Predictions of a model fitted to DFT for known or invented materials (not simulated directly)

With ML-HSE06+SOC, we obtain for In0.9375Al0.0625As0.875Sb0.125/AlAs0.4375Sb0.5625 on GaSb(001) (remark: this method failed a lab check) a ΔE$_v$ (In$_{0.9375}$Al$_{0.0625}$As$_{0.875}$Sb$_{0.125}$ relative to AlAs$_{0.4375}$Sb$_{0.5625}$) of 0.1 eV.

Calculations on Zn0.5Cd0.0625Mg0.4375S0.25Se0.75/AlP on Ge(110) with ML-HSE06+SOC (remark: this method failed a lab check) yield a ΔE$_v$ (Zn$_{0.5}$Cd$_{0.0625}$Mg$_{0.4375}$S$_{0.25}$Se$_{0.75}$ relative to AlP) of -0.6 eV.

With ML-HSE06+SOC, we obtain for the interface of ZnSeTe (Te fraction 0.5625) with CdSSe (Se fraction 0.375) (substrate: GaAs(001)) (remark: this method failed a lab check) a ΔE$_v$ (ZnSe$_{0.4375}$Te$_{0.5625}$ relative to CdS$_{0.625}$Se$_{0.375}$) of 1.0 eV.

Calculations on the interface of GaAs with InGaP (In fraction 0.625) (substrate: AlP(001)) with ML-HSE06+SOC (remark: this method failed a lab check) yield a ΔE$_v$ (GaAs relative to In$_{0.625}$Ga$_{0.375}$P) of 0.4 eV.

With ML-HSE06+SOC, we obtain for GaAs0.5P0.5/AlAs0.125P0.875 on GaAs(001) (remark: this method failed a lab check) a ΔE$_v$ (GaAs$_{0.5}$P$_{0.5}$ relative to AlAs$_{0.125}$P$_{0.875}$) of 0.7 eV.

With ML-HSE06+SOC, we obtain for the interface of InGaAs (In fraction 0.5625) with In$_{0.4375}$Al$_{0.5}$Ga$_{0.0625}$As (substrate: InP(001)) (remark: this method failed a lab check) a ΔE$_v$ (In$_{0.5625}$Ga$_{0.4375}$As relative to In$_{0.4375}$Al$_{0.5}$Ga$_{0.0625}$As) of 0.3 eV.

Calculations on the interface of In$_{0.125}$Ga$_{0.875}$As$_{0.125}$Sb$_{0.875}$ with InAlAs (In fraction 0.75) (substrate: In$_{0.375}$Ga$_{0.625}$As(001)) with ML-HSE06+SOC (remark: this method failed a lab check) yield a ΔE$_v$ (In$_{0.125}$Ga$_{0.875}$As$_{0.125}$Sb$_{0.875}$ relative to In$_{0.75}$Al$_{0.25}$As) of 0.9 eV.

Calculations on the interface of InAlAs (In fraction 0.625) with Al$_{0.5625}$Ga$_{0.4375}$As$_{0.625}$Sb$_{0.375}$ (substrate: InP(001)) with ML-HSE06+SOC (remark: this method failed a lab check) yield a ΔE$_v$ (In$_{0.625}$Al$_{0.375}$As relative to Al$_{0.5625}$Ga$_{0.4375}$As$_{0.625}$Sb$_{0.375}$) of -0.3 eV.

With ML-HSE06+SOC, we obtain for the interface of GaAsP (P fraction 0.625) with AlGaAs (Al fraction 0.75) (substrate: Si$_{0.25}$Ge$_{0.75}$(001)) (remark: this method failed a lab check) a ΔE$_v$ (GaAs$_{0.375}$P$_{0.625}$ relative to Al$_{0.75}$Ga$_{0.25}$As) of 0.2 eV.

With ML-HSE06+SOC, we obtain for the interface of InAlP (In fraction 0.5) with In$_{0.1875}$Al$_{0.625}$Ga$_{0.1875}$P (substrate: Ge(001)) (remark: this method failed a lab check) a ΔE$_v$ (In$_{0.5}$Al$_{0.5}$P relative to In$_{0.1875}$Al$_{0.625}$Ga$_{0.1875}$P) of -0.1 eV.

With ML-HSE06+SOC, we obtain for the interface of In$_{0.375}$Al$_{0.0625}$Ga$_{0.5625}$As$_{0.25}$P$_{0.75}$ with InP (substrate: GaAs(110)) (remark: this method failed a lab check) a ΔE$_v$ (In$_{0.375}$Al$_{0.0625}$Ga$_{0.5625}$As$_{0.25}$P$_{0.75}$ relative to InP) of -0.1 eV.

With ML-HSE06+SOC, we obtain for the interface of ZnTe with In$_{0.5625}$Al$_{0.3125}$Ga$_{0.125}$P (substrate: InP(001)) (remark: this method failed a lab check) a ΔE$_v$ (ZnTe relative to In$_{0.5625}$Al$_{0.3125}$Ga$_{0.125}$P) of 0.6 eV.